Estimated by a model fitted to DFT

Compound & Theory & Remark & Result \\
\hline
Im-3m W(100) on Fm-3m BaF2(110) & ML-r2SCAN+rVV10 & this method failed a lab check: work of separation & separation work 0.98 J m⁻² \\
WSi2 (001) on a SiC (110) (F-43m) substrate & ML-r2SCAN+rVV10 & this method failed a lab check: work of separation & separation work 3.35 J m⁻² \\
R3m NiS(11-20) on Im-3m W(110) & ML-r2SCAN+rVV10 & - & separation work 3.58 J m⁻² \\
Nb3Au (100) on a Ba3SiO5 (001) substrate & ML-r2SCAN+rVV10 & this method failed a lab check: work of separation & separation work 1.86 J m⁻² \\
Sb (0001) in contact with rock salt-structured MgO (110) & ML-r2SCAN+rVV10 & this method failed a lab check: a work of adhesion's change between two substrates & ideal work of separation (W_sep) 0.54 J m⁻² \\
SrGa4 (101) on a NaBr (100) substrate & ML-r2SCAN+rVV10 & this method failed a lab check: work of separation & separation work 0.48 J m⁻² \\
Au (110) on a ScAlN2 (110) [wurtzite (10-10)] substrate & ML-r2SCAN+rVV10 & this method failed a lab check: work of separation & separation work 1.79 J m⁻² \\
hexagonal NbN (10-12) on a TaB2 (10-11) substrate & ML-r2SCAN+rVV10 & - & separation work 3.61 J m⁻² \\
I4/mmm In(110) on C2/m BiS2(10-1) & ML-r2SCAN+rVV10 & this method failed a lab check: work of separation & separation work 0.81 J m⁻² \\
CoPt (100) on an Ag (100) substrate & ML-r2SCAN+rVV10 & - & separation work 2.82 J m⁻² \\
Ta2Si (101) on a BaTe3 (101) substrate & ML-r2SCAN+rVV10 & this method failed a lab check: work of separation & separation work 1.98 J m⁻² \\
P63/mmc La(0001) on Fm-3m K2Se(111) & ML-r2SCAN+rVV10 & this method failed a lab check: work of separation & separation work 0.45 J m⁻² \\
Ir (111) in contact with pseudobrookite-structured Ta3N5 (011) & ML-r2SCAN+rVV10 & this method failed its lab check & ideal work of separation (W_sep) 1.92 J m⁻² \\
Pm-3m ErMg(110) on Immm LiC(101) & ML-r2SCAN+rVV10 & this method failed a lab check: work of separation & separation work 1.13 J m⁻² \\
cubic ZrO2 (110) on an YAlO3 (001) substrate & ML-r2SCAN+rVV10 & - & separation work 2.09 J m⁻² \\
Na2O (110) on a TiPtSn (110) substrate & ML-r2SCAN+rVV10 & - & separation work 1.65 J m⁻² \\
I4/mmm SrGa4(101) on I4/mmm WSi2(101) & ML-r2SCAN+rVV10 & - & separation work 2.34 J m⁻² \\
P213 CoSi(110) on Pm-3m Ti3InN(100) & ML-r2SCAN+rVV10 & - & separation work 3.32 J m⁻² \\
TbZn (111) on a BaAg5 (0001) substrate & ML-r2SCAN+rVV10 & - & separation work 2.08 J m⁻² \\
RbSmSe2 (0001) on a BaMg2Bi2 (0001) substrate & ML-r2SCAN+rVV10 & - & separation work 0.26 J m⁻² \\
P6/mmm ScB2(0001) on P4/mmm FePt(001) & ML-r2SCAN+rVV10 & - & separation work 5.97 J m⁻² \\
P21/m HfTe3(001) on P-3m1 Ta2C(01-11) & ML-r2SCAN+rVV10 & - & separation work 1.59 J m⁻² \\
ThSe (100) on a Fe (100) substrate & ML-r2SCAN+rVV10 & - & separation work 2.71 J m⁻² \\
CuAu3 (100) on a Hf (10-11) substrate & ML-r2SCAN+rVV10 & - & separation work 4.28 J m⁻² \\
NdCd (111) on a MgAu (100) substrate & ML-r2SCAN+rVV10 & - & separation work 2.24 J m⁻² \\
Pm-3m AuZn(111) on P63mc Ru7B3(0001) & ML-r2SCAN+rVV10 & - & separation work 3.63 J m⁻² \\
Pm-3m HoHg(110) on Cmc21 Si2N2O(110) & ML-r2SCAN+rVV10 & this method failed a lab check: work of separation & separation work 2.5 J m⁻² \\
Zr (10-11) on a cubic CdSe (100) substrate & ML-r2SCAN+rVV10 & this method failed a lab check: work of separation & separation work 2.48 J m⁻² \\
R-3 CaPdF6(01-12) on P21 HfZrO4(10-2) [ferroelectric hafnia (210)] & ML-r2SCAN+rVV10 & - & separation work 0.98 J m⁻² \\
TiRu (100) on a PbSe (100) substrate & ML-r2SCAN+rVV10 & this method failed a lab check: work of separation & separation work 2.39 J m⁻² \\
C2/m NbAs2(10-1) on P63/mmc Pm(0001) & ML-r2SCAN+rVV10 & - & separation work 2.68 J m⁻² \\
CoCr2O4 (100) on a CuGaO2 (01-12) substrate & ML-r2SCAN+rVV10 & - & separation work 1.8 J m⁻² \\